Calculated results with some random noise added

Substitutional aluminum on the hafnium sublattice next to a tantalum atom occupying a hafnium site in polar orthorhombic HfO2 was studied in approximate HSE06, where its 0/-1 charge-state transition energy above the VBM equals 5.13 eV.
Within approximate HSE06, F on O's site next to N on O's site in beta-Ga2O3 (C2/m) is found to have a +1/0 charge-state transition energy above the VBM of 1.66 eV.
Ge at a site normally held by Al with a single Ge atom replacing Al as its nearest neighbour in α-Al2O3 was studied in approximate HSE06 (remark: some electrons of Ge_Al–Ge_Al(-4) may be the host's own), where its E(-2/-4) − E_VBM equals 8.14 eV.
Substitutional P on the Si site in the first coordination shell of P occupying one Si site in 4H-SiC was studied in approximate HSE06, where its transition level above valence band (+1/0) equals 3.07 eV.